Estimated by a model fitted to DFT

| compound | functional | remark | result |
|---|---|---|---|
| I41/amd TiO2(101) on Fm-3m Xe(110) | surrogate r²SCAN+rVV10 | - | work of interfacial separation 0.15 J/m^2 |
| CsCl-type TbZn (111) on a rocksaline MgMoN2 (0001) substrate | surrogate r²SCAN+rVV10 | this method failed a lab check: work of separation | work of interfacial separation 2.94 J/m^2 |
| CoAl(110) on BaF2(111) (fluorite structure) | surrogate r²SCAN+rVV10 | this method failed a lab check: a work of adhesion's change between two substrates | work of separation (WoS) 0.56 J/m^2 |
| hexagonal Nb2GaC (0001) on a marcasite-type CuSe2 (001) substrate | surrogate r²SCAN+rVV10 | - | work of interfacial separation 4.02 J/m^2 |
| scheelite-type CaWO4 (001)–CuZn (110) interface | surrogate r²SCAN+rVV10 | this method failed a lab check: a work of adhesion's change between two substrates | work of separation (WoS) 0.44 J/m^2 |
| caesium chloride-type RuSi (110)–CuPd (110) interface | surrogate r²SCAN+rVV10 | this method has passed no lab check, and failed one on pairs that react | work of separation (WoS) 3.67 J/m^2 |
| A15 Nb3Te (110) on a hexagonal Ta4AlC3 (0001) substrate | surrogate r²SCAN+rVV10 | - | work of interfacial separation 4.36 J/m^2 |
| cubic TiN (100) on an orthorhombic CsCuO (010) substrate | surrogate r²SCAN+rVV10 | this method failed a lab check: work of separation | work of interfacial separation 0.65 J/m^2 |
| tetragonal FePt (101) on an orthorhombic TaVO5 (100) substrate | surrogate r²SCAN+rVV10 | this method failed a lab check: work of separation | work of interfacial separation 0.57 J/m^2 |
| cubic NbN (100) on a rhombohedral CsICl2 (01-12) substrate | surrogate r²SCAN+rVV10 | this method failed a lab check: work of separation | work of interfacial separation 1.16 J/m^2 |
| marcasite-type CuSe2 (010) on a L12 CuAu3 (111) substrate | surrogate r²SCAN+rVV10 | - | work of interfacial separation 1.11 J/m^2 |
| orthorhombic perovskite-type CaTiO3 (001)–W (110) interface | surrogate r²SCAN+rVV10 | this method failed a lab check: a work of adhesion's change between two substrates | work of separation (WoS) 1.9 J/m^2 |